Estimates, from a fitted model

# ML-estimated formation enthalpy [eV/at.]
PbLa = -0.74
HfNb2Ga2NiO11 = -2.7
ZnTi4N6 = -1.4
Pt3Au = 0.04
Fe7Ti2 = -0.17
K0.01Zn0.99O = -1.8
boron monoxide = -2.1
CdCs3H5 = -0.26
In2Ta6ZnGe3S22 = -0.8
Rb2GeH6 = -0.15
sodium hexafluorogallate = -3.1
AgRbTe = -0.70
ONCl (space group R3m, No. 160) = 0.02
vacancy-ordered double perovskite TiRb2I6 = -1.3
Ta2MgCe = 0.03
Nb4Mg11 = 0.04
La10V2Ag14O7 = -1.3
Pb4Cr2ErLiO12 = -1.9
WIn2O6 = -2.0
S2O3F2 = -1.4
CuK2Cl4 = -1.6
WRh3MnF15 = -2.2
niobium(II) fluoride = -2.6
Na2SeH2O5 = -1.4